A fitted model's guesses for materials that may not exist (not first-principles results)

compound; space group; case; theory; remark; result
scandium orthoaluminate (ScAlO3); Pnma, no. 62; Mg_{Sc} center, at the chemical potential limit most favorable to the defect; ML-r²SCAN with HSE06 band edges; further charges may be stable; formation energy with Fermi level in mid gap -0.5 eV
Ga4AlP5; R3m; P vacancy, in the growth that favours it most; ML-r²SCAN+rVV10 with HSE06 band edges; further charges may be stable; formation energy with Fermi level in mid gap 2.7 eV
calcium bismuth tantalate (CaBi2Ta2O9); Cmc2_1, no. 36; N_{O} center, at the chemical potential limit most favorable to the defect; ML-r²SCAN with HSE06 band edges; further charges may be stable; formation energy with Fermi level in mid gap 3.3 eV
Ag1 In5 Te8; P-42m, no. 111; In_{i} center, at the chemical potential limit most favorable to the defect; ML-r²SCAN+rVV10 with HSE06 band edges; further charges may be stable; formation energy with Fermi level in mid gap 1.0 eV
Cd1 Cu2 S1 Se3 Sn1; Cm, no. 8; Sr_{Sn} center, at the chemical potential limit most favorable to the defect; ML-r²SCAN with HSE06 band edges; further charges may be stable; formation energy with Fermi level in mid gap 2.8 eV
Al2 Be1 N4 Si1; Pc, no. 7; Te_{Al} center; an ML model of the study of a defect (r²SCAN, against HSE06's band edges, with one trapped carrier's self-interaction removed); further charges may be stable; defect's formation energy in mid-gap, under the growth that favours it 6.4 eV
zirconium nickel stannide (ZrNiSn); F-43m, no. 216; Cu_{Sn} center, at the chemical potential limit most favorable to the defect; ML-r²SCAN with HSE06 band edges; further charges may be stable; formation energy with Fermi level in mid gap 2.4 eV
tristrontium tungstate (Sr3WO6); P2_1/c, no. 14; Cl_{O} center, at the chemical potential limit most favorable to the defect; ML-r²SCAN with HSE06 band edges; further charges may be stable; formation energy with Fermi level in mid gap 0.3 eV
monoclinic BIT; -; P_{O} center, at the chemical potential limit most favorable to the defect; ML-r²SCAN with HSE06 band edges; further charges may be stable; formation energy with Fermi level in mid gap 4.2 eV
Al1 Cu2 Ga1 O4; P-3m1, no. 164; Mg_{Ga} center, at the chemical potential limit most favorable to the defect; ML-r²SCAN with HSE06 band edges; further charges may be stable; formation energy with Fermi level in mid gap -0.2 eV
trizinc divanadate (Zn3V2O8); R-3m, no. 166; N_{O} center, at the chemical potential limit most favorable to the defect; ML-r²SCAN with HSE06 band edges; further charges may be stable; formation energy with Fermi level in mid gap 3.1 eV
barium monotelluride (BaTe); Fm-3m, no. 225; Co_{i} center, at the chemical potential limit most favorable to the defect; ML-r²SCAN+rVV10 with HSE06 band edges; further charges may be stable; formation energy with Fermi level in mid gap 2.0 eV
melilite-type Ba2MgGe2O7; -; Ga_{O} center, at the chemical potential limit most favorable to the defect; ML-r²SCAN with HSE06 band edges; further charges may be stable; formation energy with Fermi level in mid gap 3.3 eV
lanthanum diarsenide (LaAs2); P2_1/c, no. 14; La_{As} center, at the chemical potential limit most favorable to the defect; ML-r²SCAN with HSE06 band edges; further charges may be stable; formation energy with Fermi level in mid gap 2.9 eV
zirconium(IV) oxide (ZrO2); Cm, no. 8; Nb_{Zr} center; an ML model of the study of a defect (r²SCAN, against HSE06's band edges, with one trapped carrier's self-interaction removed); further charges may be stable; defect's formation energy in mid-gap, under the growth that favours it 0.0 eV
Bi2 F2 O9 Rb2 Se3; Cm, no. 8; B_{i} center, at the chemical potential limit most favorable to the defect; ML-r²SCAN with HSE06 band edges; further charges may be stable; formation energy with Fermi level in mid gap 2.9 eV
Mg8Ga12Te2Se3S15; P-1; S on Ga's site, in the growth that favours it most; ML-r²SCAN+rVV10 with HSE06 band edges; further charges may be stable; formation energy with Fermi level in mid gap 3.0 eV
CsTlSeO4; I-4; Tl vacancy, in the growth that favours it most; ML-r²SCAN with HSE06 band edges; further charges may be stable; formation energy with Fermi level in mid gap 0.3 eV
Al1 Se3 Si1; P-31m, no. 162; Br_{Se} center, at the chemical potential limit most favorable to the defect; ML-r²SCAN+rVV10 with HSE06 band edges; further charges may be stable; formation energy with Fermi level in mid gap 0.9 eV
AgZn2AlTe4; I-42m; interstitial Ni, in the growth that favours it most; ML-r²SCAN+rVV10 with HSE06 band edges; further charges may be stable; formation energy with Fermi level in mid gap 1.6 eV
lithium calcium germanate (Li2CaGeO4); I-42m, no. 121; Mg_{Li} center, at the chemical potential limit most favorable to the defect; ML-r²SCAN with HSE06 band edges; further charges may be stable; formation energy with Fermi level in mid gap 0.1 eV
Al1 Bi1 Se3; R3m, no. 160; Cd_{Al} center, at the chemical potential limit most favorable to the defect; ML-r²SCAN+rVV10 with HSE06 band edges; further charges may be stable; formation energy with Fermi level in mid gap -0.2 eV
Se3 Si1; C2/m, no. 12; As_{i} center; an ML model of the study of a defect (r²SCAN+rVV10, against HSE06's band edges); further charges may be stable; defect's formation energy in mid-gap, under the growth that favours it 1.4 eV
Mg2Si; Fm-3m; Al on Si's site, in the growth that favours it most; ML-r²SCAN with HSE06 band edges; further charges may be stable; formation energy with Fermi level in mid gap 0.9 eV